Approximate values from a learned model.

[ML-r2SCAN] C in Ru at 900 K: free energy of grain boundary segregation = -1.0 eV
[ML-HSE06] AlCoCrRu in F-43m: estimated band-gap energy = 0.2 eV
[ML-r2SCAN] amorphous hafnium oxide with a MoSc metal gate, with 2 interfacial O atoms per nm² (remark: a learned potential made the glass): ideal work of separation with unrelaxed surfaces = 3.9 J m⁻²
[ML-r2SCAN] H22C15SeS in R3: electronic dielectric permittivity εel (r2SCAN meta-GGA) = 2.8
[ML-r2SCAN] Na7FeRe7O29 in P-1: heat of formation = -1.9 eV atom⁻¹
[ML-r2SCAN+rVV10] melt-quenched amorphous Mg0.46Al0.39La0.15O1.27 (remark: a learned potential made the glass): density (d) = 3.7 g/cc
[ML-r2SCAN+rVV10] I41/amd WB(001) on I4/mcm Nb5Si3(100) (remark: this method failed a lab check): work of separation = 4.1 J m⁻²
[ML-r2SCAN] MoS3Y in R-3: G-modulus = 35 GPa